The following values are all machine-learning estimates of the named functional's results, rather than calculations or measurements. Some random noise has been added.

System: Au(001) bonded to NiGe(011) (MnP structure) with N impurities at 5.6e14 cm⁻² in between (remark: not checked against measurements); functional: ML-r²SCAN; interfacial work of separation (both surfaces relaxed, impurity retained by the one that binds it more strongly): 1.1 J/m2.
Estimated E_bind (positive = bound) for neutral defects for the Ca-N pair (Ca_C–Nᵢ) in cubic diamond (carbon) (ML-HSE): 3.39 eV.
For the interface between Ni(111) and ZrN(110) (rock salt structure) containing an amount of O equivalent to 2/3 ML (remark: not checked against measurements), the ML-r²SCAN film-substrate work of separation (including relaxation, with the impurity remaining on the surface where it is more stable) is 1.16 J/m2.
For a system consisting of Bi on Al's site next to Si on N's site in wurtzite AlN (P63mc), the ML-HSE binding energy (positive if they attract) (between neutral defects) is about 5.4 eV.
What does ML-HSE give for the binding energy (neutral pair from neutral constituents, positive = bound) of As incorporated on the Zr sublattice complexed with an O vacancy in monoclinic zirconium(IV) oxide (No. 14)? about 2.0 eV.
The ML-r²SCAN data give the segregation energy (best interface site versus semiconductor bulk, negative values favour pile-up) for an extra O atom between lattice sites placed at the a-TaYO4-on-Si(100) interface (remark: an idealized interface; a learned potential made the glass) as about -1.0 eV.
Evaluating the binding energy (neutral pair from neutral constituents, positive means attraction) for a complex of a substitutional platinum atom and the platinum interstitial in α-Ge with ML-HSE gives 1.40 eV.
Method: ML-r²SCAN; property: segregation energy (minimum dopant energy over interface sites minus its energy within the semiconductor); structure: the Au (fcc)/Ge(111) interface with an extra Hf atom between lattice sites (remark: an idealized interface); value: -2.75 eV.
The value we adopt for the ML-HSE complex binding energy (neutral defects, positive if bound) of a vacancy of Ge next to W on Ge's site in diamond-cubic Ge (Fd-3m) is 1.9 eV.
Based on ML-r²SCAN, the dopant segregation energy (best interface site relative to the semiconductor interior, negative if the interface is preferred) for the Cd/Si(111) interface with a substitutional Ga atom (remark: an idealized interface) is estimated at -0.8 eV.
Turning to the V(110)/Ti5Si3(10-10) (Mn5Si3 structure) stack with O at 11.9 atoms per nm² between the layers (remark: not checked against measurements), the ML-r²SCAN relaxed film-substrate work of separation amounts to 1.8 J/m2.
In the ML-HSE description of a H–Ta defect pair (H<sub>Si</sub>–Ta<sub>i</sub>) in silicon, the complex binding energy (neutral defects, isolated defects minus complex) is 2.61 eV.
Entry for a single Ti interstitial bound to a vacant site bordered by two Mg in substitutional positions in diamond-cubic germanium (#227): ML-HSE capture energy (drop in energy on adding one neutral interstitial to the neutral cluster) = 2.0 eV.
Here the segregation energy per atom (most stable interface position minus a position inside the semiconductor) for an interstitial Ta atom at the buried interface of a-Al2O3-covered Si(100) (remark: an idealized interface; a learned potential made the glass) is given by ML-r²SCAN as about 0.0 eV.
ML-HSE predicts the Eb (energy cost of separating the pair) for neutral defects for a vanadium substitutional adjacent to a phosphorus substitutional in Si to be 1.7 eV.
